{"compound": "zirconium silicon oxynitride glass (Zr0.51Si0.49O1.634N0.244)", "method": "ML-r2SCAN+rVV10", "remark": "a learned potential made the glass", "mass density [g/cm³]": 4.01}
{"compound": "P0.62Sb0.38 glass", "method": "ML-r2SCAN+rVV10", "remark": "a learned potential made the glass", "mass density [g/cm³]": 4.32}